Estimates, from a fitted model

Columns: ML-estimated bulk modulus B [GPa]; ML-estimated point of fusion [K]; ML-estimated Hill shear modulus [GPa]
NaCdBa2F7 | 55 1286 27
MnSbCO6 | 83 1143 41
Ir0.35Ru0.65 | 323 2508 200
Tm2Ir2S7 | 107 1757 51
Al0.8Co6.32W0.792Ta0.088 | 209 1546 100
Rb3SmI6 | 10.2 895 5.0
SbO | 37.7 1057 25
Y0.01Mg2.99Bi0.25Sb1.75 | 40.9 1226 15